# Properties predicted by machine learning for possibly hypothetical materials

Calculations on trigonal BiMgTeI3 in P3m1 with ML-r²SCAN+rVV10 shifted to the HSE06 gap yield a photon energy at which the direct absorption coefficient reaches 1 μm⁻¹ of 2.41 eV.
With ML-PBEsol, we obtain for tetragonal Y4ZnIn in P4/mmm a mass density of 5.54 g/cm^3.
Calculations on In3TaS4 in I-43m (at 300 K) with ML-r2SCAN yield a percentage of lattice thermal conductivity from wave-like tunnelling of 34.4.
Calculations on monoclinic TlBiOBr2Cl2 in C2 with ML-r²SCAN+rVV10 yield an estimated direct band gap of 2.27 eV.
With ML-r2SCAN, we obtain for Re3Ni3C in Fd-3m a spin polarization P of the electric current of 3 %.
With ML-r2SCAN, we obtain for hexagonal Y3RhAu5 in P-62m an imaginary part of the interband dielectric function at 1 eV of 33.1.
Calculations on a (010)-oriented surface of monoclinic CsLiAl2Te2S2 in C2/m (from the bulk band edges) with ML-HSE06 yield a conduction band minimum below the vacuum level of 2.15 eV.
With ML-r2SCAN, we obtain for cubic Co6ZrO8 in Fm-3m a mean LO phonon frequency ωLO of 64.0 meV.